Estimated by a model fitted to DFT

Formula, Symmetry, System, Theory, Result
InGaZnO4, "P2/m, No. 10", "La_Ga-H_i complex, an ordered alloy", ML-HSE, "Eb (La_Ga[0] + H_i[1+] ⇌ (La_Ga-H_i)[1+], energy cost of separating the pair) 0.28 eV"
monoclinic HfO2, "P2_1/c, No. 14", Hf_O-W_Hf complex, ML-estimated HSE, "Eb (Hf_O[2+] + W_Hf[1+] ⇌ (Hf_O-W_Hf)[3+], energy cost of separating the pair) 1.43 eV"
bulk 2H-WSe2, "P6_3/mmc, No. 194", "Fe_i diffusion, q=0", ML-estimated r²SCAN, migration barrier 1.1 eV
4H-SiC, "P6_3mc, No. 186", "diffusion of silicon-site zinc via silicon vacancies, q=0", surrogate r²SCAN, migration barrier 5.19 eV